# ML estimates for possibly hypothetical materials

InK$_6$P$_2$ (I4/mcm) by ML-r2SCAN+rVV10 -> ε$_2$ at 1.25 eV excluding the intraband (Drude) term 3.77
Sr2(CH2)Br2 (C2/m) by ML-r2SCAN+rVV10 -> m$_h$* (DOS) 7.5 m0
Sn$_3$Pt$_2$Y (Cmmm) by ML-r²SCAN -> solar absorptance of an opaque sample 42.4 %
PdP$_2$N$_3$ (P6$_3$/mcm) by ML-r²SCAN -> elastic modulus (E) 193 GPa